Surrogate-model predictions

crystal & method & work of separation (WoS) [J m-2] \\
\hline
R-3m YOF(01-12) on P63/mmc MoSe2(0001) & surrogate r2SCAN+rVV10 & 0.37 \\
Cmcm HfGe2(001) on P6/mmm VB2(10-11) & surrogate r2SCAN+rVV10 & 2.37 \\
trigonal IrGe$_4$(10$\bar{1}$0)/hexagonal Nb$_2$AlC(0001) junction & surrogate r2SCAN+rVV10 & 4 \\
tetragonal HfH$_2$(101)/tetragonal In(101) junction & surrogate r2SCAN+rVV10 & 1.93 \\